ML-DFT-r2SCAN gives the (111) surface of Mg5CdO6 (C2/m) a directionally averaged tensile surface stress of 1.9 N/m.
ML-r2SCAN+rVV10 gives monoclinic ScGe2Se6 (C2/m, monoclinic) a formation energy with SOC of -0.6 eV/atom.